formula & symmetry & system & theory & remark & transition level above valence band (0/-1) [eV] \\
\hline
Ga₂Ag₂Se₃Te & C2, monoclinic & Ag vacancy defect & ML-DD-RSH-CAM & further charges may be stable & 0.02 \\
Ag2CdGeSe4 & I-42m & Dy on Ge's site & ML-DD-RSH-CAM & further charges may be stable; 4f levels left out & 0.28 \\
Cu₃SiO₄ & Cccm, orthorhombic & O vacancy defect & ML-DD-RSH-CAM & further charges may be stable & 2.62 \\
Zn4Te3Se & P-43m & Ni on Zn's site & ML-DD-RSH-CAM & further charges may be stable & 1.60 \\
silver cadmium tin sulfide (Ag₂CdSnS₄) & I-42m, tetragonal & O dopant on a S site & ML-DD-RSH-CAM & further charges may be stable & 1.88 \\
calcium gallium sulfide (CaGa₂S₄) & Fddd, orthorhombic & Mg dopant on a Ga site & ML-r2SCAN with HSE06 band edges & further charges may be stable & 0.67 \\
titanium platinum tin silicide (Ti₂Pt₂SnSi) & Pm, monoclinic & Al dopant on a Si site & ML-r2SCAN with HSE06 band edges & further charges may be stable & 0.01 \\
Ca₂NF & Fd-3m, cubic & Te dopant on a F site & ML-r2SCAN with HSE06 band edges & further charges may be stable & 0.91 \\